Surrogate-model predictions

According to ML-predicted hybrid DFT (HSE06), a vacancy of O next to interstitial Fe in α-quartz SiO2 (P3221) has a binding energy Eb for neutral pair from neutral constituents (isolated defects minus complex) of 0.63 eV. At the surrogate hybrid DFT (HSE06) level, the Sc_Hf–Co_i pair in monoclinic hafnia shows a binding energy Eb for neutral pair from neutral constituents (isolated defects minus complex) of 4.03 eV. According to surrogate DFT (r2SCAN), W hopping between interstitial positions in tetragonal tin monoxide (doubly positive) has a migration barrier of 1.06 eV. According to ML-estimated hybrid DFT (HSE06), Au hopping between interstitial positions in anatase titanium dioxide (doubly positive) has a migration barrier of 1.41 eV. According to surrogate hybrid DFT (HSE06), a complex of B substituting for Si and a vanadium interstitial defect in 3C-silicon carbide (F-43m, #216) has a binding energy Eb for (B_Si-vanadium_i)[+] from B_Si[-] + vanadium_i[2+] (isolated defects minus complex) of 2.44 eV. According to surrogate hybrid DFT (HSE06), the Cr_i–Cr_i pair in corundum (aluminum oxide) has a binding energy Eb for Fermi level at the conduction band minimum (isolated defects minus complex) of 0.94 eV. According to estimated hybrid DFT (HSE06), a complex of substitutional As and a vanadium interstitial defect in diamond cubic silicon (Fd-3m, #227) has a binding energy Eb for Fermi level in the middle of the gap (isolated defects minus complex) of -0.24 eV. At the ML-estimated hybrid DFT (HSE06) level, the S_N–Sn_Al pair in wurtzite aluminum nitride (P6_3mc, #186) shows a binding energy Eb for (S_N-Sn_Al)[2+] from S_N[+] + Sn_Al[+] (isolated defects minus complex) of -0.8 eV. According to ML-hybrid DFT (HSE06), C on O's site next to Cd on Ga's site in β-Ga2O3 (C2/m) (remark: shallow levels aren't counted) has a (2-/-) level's depth below the conduction band minimum of 0.08 eV. At the estimated hybrid DFT (HSE06) level, Sr on Mo's site next to a vacancy of Mo in 2H-MoS2 (P63/mmc) shows a binding energy Eb for Fermi level at the valence band maximum (isolated defects minus complex) of 2.71 eV. At the surrogate hybrid DFT (HSE06) level, the Be_C–Re_C pair in diamond (carbon) shows a binding energy Eb for (Be_C-Re_C)[+] from Be_C[-] + Re_C[2+] (isolated defects minus complex) of 5.39 eV. At the surrogate hybrid DFT (HSE06) level, the Sc_Ga–Se_As pair in zinc-blende gallium arsenide (F-43m, #216) shows a binding energy Eb for neutral pair from neutral constituents (isolated defects minus complex) of 0.18 eV. According to ML-hybrid DFT (HSE06), the B_Ge–Be_i pair in argutite (germania) has a binding energy Eb for neutral pair from neutral constituents (isolated defects minus complex) of 5.03 eV. According to estimated hybrid DFT (HSE06), the Ti_Ce–Mn_i pair in cubic cerium dioxide (remark: shallow levels aren't counted) has an acceptor ionization energy (-/0) of 3.14 eV. According to ML-DFT (r2SCAN), Ge hopping between interstitial positions in zircon-type ZrSiO4 (net charge +4) has a migration barrier of 1.08 eV. According to estimated DFT (r2SCAN), Ar hopping between interstitial positions in zinc-blende cadmium telluride (net charge 0) has a migration barrier of 0.79 eV.